Values estimated by a neural network (not first-principles results)

Within ML-HSE06 hybrid DFT, amorphous Sb47Y27Sr26 oxide (remark: a learned potential made the glass) is found to have a predicted gap with tail states of 4.17 eV.
Ti3Ni2W6O29 (space group C2/m) was studied in ML-r2SCAN+U, where its shear modulus equals 43.2 GPa.